Rough figures, taken from calculations and perturbed at random

According to approximate HSE06, a complex of Li on the Zn site and Mg substituting for Zn in wurtzite ZnO has a ε(0/-1) referenced to the valence band edge of 0.11 eV.